# Output of a DFT surrogate for real and hypothetical materials

ML-r²SCAN+rVV10 gives a-Al$_{0.5}$Sn$_{0.26}$Zn$_{0.17}$Sc$_{0.07}$O$_{1.545}$ (remark: a learned potential made the glass) a Young's modulus of elasticity of 138 GPa.